Machine-learning estimates, not calculations

[ML-predicted r2SCAN+rVV10] cubic FeRh(110)/cubic SrMg(110) interface: interface separation energy = 2.28 J/m²
[ML-predicted r2SCAN+rVV10] Fm-3m DyH2(110) on Fm-3m PtIn2(110): interface separation energy = 1.63 J/m²
[ML-predicted r2SCAN+rVV10] I4/mmm MoSi2(001) on P42/mnm IrO2(110): interface separation energy = 4.14 J/m²
[ML-predicted r2SCAN+rVV10] hexagonal Tb(0001)/trigonal SrMg2N2(10-11) interface (remark: this method failed a lab check: work of separation): interface separation energy = 1.64 J/m²